ML estimates for real and hypothetical materials:

| compound | symmetry | system | method | remark | result |
|---|---|---|---|---|---|
| Y₄GeO₄Se₄(010) slab | C2/m | from the bulk band edges | ML-DFT-r2SCAN | - | valence band maximum below the vacuum level 5.37 eV |
| Al2Ge2O7 | C2/c | - | ML-DFT-r2SCAN | - | electronic contribution to the dielectric constant from r2SCAN 3.01 |
| Cr3OF5 | C2/m | - | ML-DFT-HSE06 | - | high-frequency dielectric constant ε_∞ 2.96 |
| As (0001) (R3̄m)/Al₂O₃ (100) (C2/m) junction | - | - | ML-r2SCAN+rVV10 | this method failed a lab check | work of separation 0.33 J m-2 |
| MgZnGaIr | Immm | - | ML-DFT-r2SCAN | - | formation energy -0.37 eV/atom |
| RaSrPo₂ | R3̄m | - | ML-DFT-HSE06 | - | estimated band gap 2.14 eV |
| InAlN (In fraction 0.0625)/AlGaN (Al fraction 0.375) heterojunction, coherently strained to (0001)-oriented GaN | - | - | ML-HSE06+SOC | this method failed a lab check | E_v(first layer) - E_v(second layer) -0.28 eV |
| K4HgTeAs3S | Cmmm | - | ML-r2SCAN+rVV10 | - | formation energy -0.75 eV/atom |
| amorphous SiO₂/HfO₂ interface modified by an oxide layer of 75 at.% W and 25 at.% Sc on a cation basis | - | - | ML-DFT-r2SCAN | a learned potential made the glass; this method failed a lab check; the HfO2 is largely crystalline | threshold voltage shift -0.156 V |
| La₂Fe₃CuGeO₁₀ | P1̄ | - | ML-r2SCAN+U | - | valence-band hole effective mass 7.1 m₀ |
| Ba₂Ti₃O₈ | C2/m | - | ML-DFT-r2SCAN | - | high-frequency dielectric constant ε_∞ 4.50 |
| Mg4Te3S | Pmn21 | temperature: 300 | ML-DFT-r2SCAN | - | lattice contribution to the thermal conductivity at 300 K (directional average, single isotope per element, r2SCAN + BTE) 7.3 W/mK |